Calculated results with some random noise added

{"compound": "HfZrO4", "space_group": "Pc", "system": "La on Zr's site next to Y on Zr's site, an ordered alloy", "method": "approximate DFT-HSE06", "binding energy E_b (energy released on pairing) for neutral defects [eV]": 1.08}